Output of a DFT surrogate for possibly hypothetical materials (not calculations)

compound & space group & case & functional & remark & result \\
\hline
Rb3Cs3SrBr8 & R-3m, #166 & - & ML-r²SCAN+rVV10 & - & effective mass of electrons 0.42 m0 \\
Mg2ScNbO6(10-14) slab & R3, #146 & - & ML-r²SCAN+rVV10 & - & ionization energy 6.66 eV \\
amorphous SiO2/HfO2 with an oxide layer of 75% Rb and 25% Hg & - & - & ML-r²SCAN & a learned potential made the glass; this method failed a lab check; the HfO2 is largely crystalline & threshold-voltage change (ΔV_TH) -1.888 V \\
La8Co2Pt3 & C2/m, #12 & - & ML-r²SCAN & - & ΔE_f -0.54 eV per atom \\
TaSmSe & P4/nmm & - & ML-r²SCAN & - & bulk elastic modulus 97 GPa \\
MgScCuSe2S & P21, #4 & Cu vacancy migration, ion charge: 1, path: the easiest & ML-HSE06 on a learned potential's paths & - & migration energy 0.82 eV \\
LuCr3Ge3C & Pmm2, #25 & - & ML-r²SCAN & - & plasma energy ħω_p 1.95 eV \\
W5Si3N & P63/mcm, #193 & Si vacancy migration, path: the easiest & ML-r²SCAN on a learned potential's paths & - & migration energy 1.09 eV \\